Estimated by a model fitted to DFT

Within estimated r2SCAN+rVV10, cubic Ir(111) deposited on tetragonal V8N(110) is found to have a work of interfacial separation of 6.3 J m⁻².

Within estimated r2SCAN+rVV10, B2 YAg(100) deposited on tetragonal Ta5Si3(211) is found to have a work of interfacial separation of 3.1 J m⁻².

Within estimated r2SCAN+rVV10, hexagonal La(0001) deposited on orthorhombic NiSi(011) is found to have a work of interfacial separation of 3.2 J m⁻².

Within estimated r2SCAN+rVV10, Pnma PtSi(011) on Im-3m Mo(110) is found to have a work of interfacial separation of 3.8 J m⁻².

Within estimated r2SCAN+rVV10, hexagonal ScB2(10-11) deposited on L12 Ni3Si(100) is found to have a work of interfacial separation of 4.5 J m⁻².

Within estimated r2SCAN+rVV10, P21/c MoO2(010) on P42/mnm SnO2(101) (remark: this method failed a lab check: work of separation) is found to have a work of interfacial separation of 2.3 J m⁻².

monoclinic Nb2O5(100) deposited on palmierite-type Sr3V2O8(0001) was studied in estimated r2SCAN+rVV10, where its work of interfacial separation equals 0.9 J m⁻².

Pm-3m HoRh(110) on P4/mmm FePd(101) was studied in estimated r2SCAN+rVV10, where its work of interfacial separation equals 3.1 J m⁻².

tetragonal MoO2(101) deposited on cubic ErNiSb(110) was studied in estimated r2SCAN+rVV10 (remark: this method failed a lab check: work of separation), where its work of interfacial separation equals 2.1 J m⁻².

Ce(111)/LiAlO2(100) was studied in estimated r2SCAN+rVV10 (remark: this method failed a lab check: a work of adhesion's change between two substrates), where its work of separation (WoS) equals 0.6 J m⁻².

CuPd(110)/N-ended Ta2N(0001) was studied in estimated r2SCAN+rVV10 (remark: this method has passed no lab check, and failed one on pairs that react), where its work of separation (WoS) equals 2.2 J m⁻².

Within estimated r2SCAN+rVV10, monoclinic TiS3(001) deposited on β-PbF2(110) is found to have a work of interfacial separation of 0.3 J m⁻².

hexagonal ZnO(11-20) deposited on orthorhombic BaAu2P4(001) was studied in estimated r2SCAN+rVV10, where its work of interfacial separation equals 1.1 J m⁻².

Within estimated r2SCAN+rVV10, Fm-3m Ag(100) on P4/nmm ZrSiSe(001) is found to have a work of interfacial separation of 0.9 J m⁻².

Within estimated r2SCAN+rVV10, hexagonal CrSb(0001) deposited on rock-salt TbTe(100) is found to have a work of interfacial separation of 1.5 J m⁻².

Within estimated r2SCAN+rVV10, orthorhombic Cr3C2(101) deposited on delafossite PtCoO2(01-12) is found to have a work of interfacial separation of 3.3 J m⁻².

Ru(0001)/ReO3(110) was studied in estimated r2SCAN+rVV10 (remark: this method has passed no lab check, and failed one on pairs that react), where its work of separation (WoS) equals 1.3 J m⁻².

hexagonal BaAg5(0001) deposited on fcc Au(100) was studied in estimated r2SCAN+rVV10, where its work of interfacial separation equals 2.4 J m⁻².

Within estimated r2SCAN+rVV10, cubic LiBr(110) deposited on hexagonal GaN(11-20) is found to have a work of interfacial separation of 0.8 J m⁻².

NiAl(110) on Ti-ended Ti3AlC2(0001) (312 MAX structure) was studied in estimated r2SCAN+rVV10 (remark: this method has passed no lab check, and failed one on pairs that react), where its work of separation (WoS) equals 4.1 J m⁻².

Within estimated r2SCAN+rVV10, hexagonal ZrB2(0001) deposited on hexagonal Ti(10-11) is found to have a work of interfacial separation of 7.6 J m⁻².

P6/mmm HfB2(11-20) on I-42m Ag2ZnSnS4(001) was studied in estimated r2SCAN+rVV10 (remark: this method failed a lab check: work of separation), where its work of interfacial separation equals 1.8 J m⁻².

Within estimated r2SCAN+rVV10, fcc Cu(100) deposited on cubic Ir(111) is found to have a work of interfacial separation of 4.2 J m⁻².

Within estimated r2SCAN+rVV10, P63/mmc VP(10-10) on Pmmn CuTe(001) is found to have a work of interfacial separation of 0.5 J m⁻².